Machine-learning estimates, not calculations

Ni3Se2(10-11) [R32]/TiO2(112) [I4_1/amd] by ML-predicted r²SCAN+rVV10 (remark: this method failed a lab check: work of separation) -> work of separation W_sep 0.4 J/m²
PtSn(10-10) [P6_3/mmc]/Se(10-10) [P3_121] by ML-predicted r²SCAN+rVV10 (remark: this method failed a lab check: work of separation) -> work of separation W_sep 0.7 J/m²
Ca(110) [Fm-3m]/Ti8Se3(001) [C2/m] by ML-predicted r²SCAN+rVV10 -> work of separation W_sep 1.7 J/m²
B13C2(0001) [R-3m]/TiIr3(111) [Pm-3m] by ML-predicted r²SCAN+rVV10 -> work of separation W_sep 5.8 J/m²
CuAl(10-1) [C2/m]/PrPt2(100) [Fd-3m] by ML-predicted r²SCAN+rVV10 -> work of separation W_sep 3.2 J/m²
CuAl(001) [C2/m]/CdS(110) [F-43m] by ML-predicted r²SCAN+rVV10 (remark: this method failed a lab check: work of separation) -> work of separation W_sep 1.5 J/m²
NbRu(111) [P4/mmm]/BaAgP(0001) [P6_3/mmc] by ML-predicted r²SCAN+rVV10 (remark: this method failed a lab check: work of separation) -> work of separation W_sep 2 J/m²
ZrW2(111) [Fd-3m]/CsPbF3(110) [Pm-3m] by ML-predicted r²SCAN+rVV10 (remark: this method failed a lab check: work of separation) -> work of separation W_sep 1.5 J/m²
I41/amd ZrSiO4(110) on Pnma GaO2H(100) by ML-predicted r²SCAN+rVV10 -> work of separation W_sep 1.2 J/m²
LuRh2(100) [Fd-3m]/PdCoO2(0001) [R-3m] by ML-predicted r²SCAN+rVV10 -> work of separation W_sep 4.3 J/m²
Ta2B(101) (CuAl2 type) covered by Bi(0001) by ML-predicted r²SCAN+rVV10 (remark: this method has passed no lab check, and failed one on pairs that react) -> work of separation W_sep 2 J/m²
Fm-3m Au(111) on Pnma Ni2Ge(100) by ML-predicted r²SCAN+rVV10 -> work of separation W_sep 2.2 J/m²
P6/mmm LaGa2(10-11) on P63/mmc Ru(10-11) by ML-predicted r²SCAN+rVV10 -> work of separation W_sep 3.5 J/m²
ZnPdF6(0001) [R-3]/SeO2(100) [P4_2/mbc] by ML-predicted r²SCAN+rVV10 -> work of separation W_sep 0.2 J/m²
SrGa4(101) [I4/mmm]/SrMg(100) [Pm-3m] by ML-predicted r²SCAN+rVV10 -> work of separation W_sep 1.9 J/m²
Ir4Si5(100) [P2_1/m]/CuSbS2(001) [Pnma] by ML-predicted r²SCAN+rVV10 (remark: this method failed a lab check: work of separation) -> work of separation W_sep 1.5 J/m²
Pt2Te3(0001) [R-3m]/Cs2S3(110) [Cmc2_1] by ML-predicted r²SCAN+rVV10 (remark: this method failed a lab check: work of separation) -> work of separation W_sep 0.2 J/m²
P63/mmc MoSe2(0001) on Pnma GdScO3(110) by ML-predicted r²SCAN+rVV10 -> work of separation W_sep 0.4 J/m²
NbP(101) [I4_1md]/MoP(10-11) [P-6m2] by ML-predicted r²SCAN+rVV10 -> work of separation W_sep 3.3 J/m²
BeS(110) [F-43m]/SrCO3(101) [Pnma] by ML-predicted r²SCAN+rVV10 -> work of separation W_sep 0.6 J/m²
LaRh2(110) [Fd-3m]/GdAlO3(001) [Pnma] by ML-predicted r²SCAN+rVV10 (remark: this method failed a lab check: work of separation) -> work of separation W_sep 1.9 J/m²
Si-terminated W5Si3(110) (W5Si3 type) covered by CoAl(110) by ML-predicted r²SCAN+rVV10 (remark: this method has passed no lab check, and failed one on pairs that react) -> work of separation W_sep 3.5 J/m²
Fm-3m ErSb(100) on I-42d SiO2(001) by ML-predicted r²SCAN+rVV10 (remark: this method failed a lab check: work of separation) -> work of separation W_sep 1.5 J/m²
I4/mmm SrGa4(103) on Fm-3m Ir(110) by ML-predicted r²SCAN+rVV10 -> work of separation W_sep 3.6 J/m²
Mo2N(101) [I4_1/amd]/Ni2Si(001) [Pnma] by ML-predicted r²SCAN+rVV10 -> work of separation W_sep 5.2 J/m²
Sr3BiN(110) [Pm-3m]/HfO2(010) [Pbca] by ML-predicted r²SCAN+rVV10 -> work of separation W_sep 1.1 J/m²
HfO2(100) [Pca2_1]/Ge2As2Te5(0001) [P-3m1] by ML-predicted r²SCAN+rVV10 -> work of separation W_sep 0.4 J/m²
Ag2F(01-11) [P-3m1]/HfIr3(100) [Pm-3m] by ML-predicted r²SCAN+rVV10 -> work of separation W_sep 3.2 J/m²
CuSe2(101) [Pnnm]/Ta(110) [Im-3m] by ML-predicted r²SCAN+rVV10 -> work of separation W_sep 4.3 J/m²
Pd3Te2(021) [Cmcm]/ThO2(111) [Fm-3m] by ML-predicted r²SCAN+rVV10 (remark: this method failed a lab check: work of separation) -> work of separation W_sep 0.8 J/m²
CaTi2O4(001) [Cmcm]/InF3(0001) [R-3c] by ML-predicted r²SCAN+rVV10 (remark: this method failed a lab check: work of separation) -> work of separation W_sep 2.6 J/m²
ScB2(11-20) [P6/mmm]/InPS4(100) [I-4] by ML-predicted r²SCAN+rVV10 (remark: this method failed a lab check: work of separation) -> work of separation W_sep 2 J/m²